Estimates, from a fitted model

# ML-estimated melting point [K]; ML-estimated Debye temperature [K]; ML-estimated formation enthalpy [eV per atom]; ML-estimated thermal conductivity [W/mK]; ML-estimated volume per atom [Å^3]
CaB2S4 1152 370 -1.0 3.45 18.40
BrSn2 (C2, monoclinic) 573 160 -0.43 1.30 31.4
CClI 382 130 0.13 2.09 28.4
SnIn 390 140 -0.03 48.0 27.0
HoYb2 (P63/mmc, hexagonal) 1177 130 -0.04 1.78 38.0
Tl9Ni8Ho26 1244 190 -0.47 6.0 24.8
Cs5Sn6Hg2Br21 625 120 -1.2 0.291 37.4
Cu2RbBr3 608 140 -1.0 0.378 28.4
RbSi2 1028 260 -0.12 2.35 28.5
Sc6Rb11Cl29 945 200 -2.4 1.06 29.6
AgHoEuS3 1548 240 -1.9 1.16 22.8
F2 78.0 160 -0.22 2.33 15.15
Yb3Ni4 1178 220 -0.38 14.8 17.21
CoNbC2 (Amm2, orthorhombic) 2030 650 -0.26 20.9 9.87
TbP2 1756 360 -1.2 3.02 20.0
KCl2 517 180 -1.5 1.16 29.7